Calculated results with some random noise added

When a vacancy on the N site beside Si on the B site in cubic BN is calculated with approximate HSE06, the transition level above valence band (+2/+1) is 2.6 eV. We ran approximate HSE06 on a complex of a single Y atom replacing Zr and Ca substituting for Zr at nearest-neighbour separation in monoclinic ZrO2 (remark: the host may rearrange around Ca_Zr–Y_Zr(0); the host may rearrange around Ca_Zr–Y_Zr(-1)) and found that its transition level above valence band (0/-1) is 0.93 eV. We ran approximate HSE06 on P on Si's site next to interstitial O in 4H-SiC and found that its ε(+1/-1) referenced to the valence band edge is 2.46 eV. When a vacant O site next to a V_O vacancy in bixbyite In2O3 is calculated with approximate HSE06, the thermodynamic +4/+2 level above the valence band is 1.4 eV. We ran approximate HSE06 on the Zn_Al-V_O complex in alpha-Al2O3 (R-3c) and found that its thermodynamic 0/-1 level above the valence band is 4.23 eV. When Ga occupying one Mg site as a nearest neighbour of the O vacancy in B1 MgO is calculated with approximate HSE06, the transition level for +3/+2 relative to the VBM is 2.14 eV. When the 1NN complex of a single W atom replacing Hf with the La-on-Zr substitution in Hf0.5Zr0.5O2 in hafnia's polar orthorhombic form, with Hf and Zr in alternate (001) planes is calculated with approximate HSE06 (remark: some electrons of La_Zr–W_Hf(-5) may be the host's own; La_Zr–W_Hf(-5) may not be converged; La_Zr–W_Hf(-7) may not be converged; some electrons of La_Zr–W_Hf(-7) may be the host's own; the host may rearrange around La_Zr–W_Hf(-7)), the ε(-5/-7) − E_V is 5.24 eV. When Be on Ga's site next to F on O's site in beta-Ga2O3 (C2/m) is calculated with approximate HSE06, the +1/0 charge-state transition energy above the VBM is 0.59 eV. We ran approximate HSE06 on substitutional N on the P site and Si substituting for Ga on neighbouring sites in zinc-blende GaP and found that its +1/0 level relative to the VBM is 1.51 eV. When N on O's site next to P on Si's site in hafnon (HfSiO4) is calculated with approximate HSE06 (remark: N_O–P_Si(+6) may not be converged; N_O–P_Si(+5) may not be converged; the host may rearrange around N_O–P_Si(+6)), the +6/+5 thermodynamic level (from VBM) is -0.04 eV. We ran approximate HSE06 on gallium on the tin site next to a H_i interstitial in rutile SnO2 and found that its transition level above valence band (+1/0) is 0.2 eV. We ran approximate HSE06 on a complex of the N_Se substitutional defect and substitutional N on the Se site at nearest-neighbour separation in zinc-blende ZnSe (remark: the host may rearrange around N_Se–N_Se(+2)) and found that its transition level above valence band (+3/+2) is 0.06 eV.